A fitted model's guesses for real and hypothetical materials (not simulated directly):

* Hf1 Rb3 S8 Y3 (R-3m): ML-r²SCAN valence-band hole effective mass 0.94 m₀
* Ca2 Cr1 In3 Te8 (P2/c): ML-r2SCAN and r2SCAN+rVV10 εs 19.6
* Ca2 I1 Sb1 (R-3m), point defect La_Ca: an ML model of the study of a defect (r2SCAN+rVV10, against HSE06's band edges) (remark: further charges may be stable) E_form (mid-gap Fermi level, growth conditions favoring the defect) 0.09 eV
* Gd1 K1 S4 (P4/nbm): ML-r2SCAN+rVV10 electron effective mass m* 0.81 m₀
* BaTiO3/Ba0.5Pb0.5GeO3 heterojunction, pseudomorphic on SrTiO3(001): an ML model of a dielectric-dependent hybrid + SOC (remark: this method failed a lab check) ΔEv (first layer relative to the second layer) -0.30 eV
* melt-quenched amorphous germanium-arsenic-tellurium-sulfur (12 at.% Ge, 8 at.% As, 64 at.% Te and 16 at.% S): an ML model of a learned potential density ρ 5.00 g/cc
* S5 Se2 Te1 Zn8 (P1): ML-r2SCAN+rVV10 electron effective mass m* 0.175 m₀
* Te2GeAs2 (P21/c), As vacancy: ML-HSE (remark: further charges may be stable) (+/0) defect level above the top of the valence band 0.29 eV
* K4 O4 Ru1 (P21/c): ML-r2SCAN+rVV10 incompressibility 39.8 GPa
* Mg1 S4 Sb2 (110) surface (Fd-3m): ML-r²SCAN r2SCAN-calculated fluorine adsorption energy ΔE_F -0.27 eV
* Br17 K13 (C2): ML-r2SCAN+D4 predicted band gap 2.08 eV
* Al0.5625Ga0.4375As0.5625P0.4375/SiGe (Ge fraction 0.5625) heterojunction, pseudomorphic on GaAs(001): ML-HSE06 + SOC (remark: this method failed a lab check) ΔEv (first layer relative to the second layer) -0.72 eV
* calcium hexafluoroplatinate (CaPtF6) (P-31m): ML-r2SCAN+rVV10 incompressibility 41.9 GPa
* Mg0.6Hf0.4O1.4 on 4H-SiC: ML-r2SCAN with hybrid band edges (remark: a learned potential made the glass; this method failed a lab check) electron tunneling barrier 0.53 eV
* Fe2 O1 Ti4 (C2/m): ML-r²SCAN intrinsic resistivity at 300 K 81 micro-ohm cm
* Sr3MgZn2Te3Se3 (P21), (111) surface: ML-r²SCAN surface formation energy 0.40 J m⁻²
* ZrTiMoPt (P4mm): ML-r²SCAN predicted band gap 0.00 eV
* film of pyrite-type CuS2(100) on tetragonal WO3(001): ML-r2SCAN+rVV10 with HSE06 band edges (remark: this method failed a lab check) n-type Schottky barrier height -0.36 eV
* melt-quenched amorphous Si15Zr10.8La9.1O65.2: ML-r2SCAN+rVV10 (remark: a learned potential made the glass) formation energy per atom -3.41 eV per atom
* As1 K1 N2 Ti2 (P-3m1): ML-HSE predicted band gap 0.00 eV
* Li2 Mg1 O8 P2 Sr1 (P-3): ML-HSE optical permittivity ε_opt 2.64
* amorphous In23Ge5W72: ML-r2SCAN+rVV10 (remark: a learned potential made the glass) density ρ 14.89 g/cc
* Pb3TeO4I2 (Amm2): ML-r2SCAN and HSE06 optical permittivity ε_opt 5.90
* YPt4In4 (P63/mmc): ML-r²SCAN incompressibility 128 GPa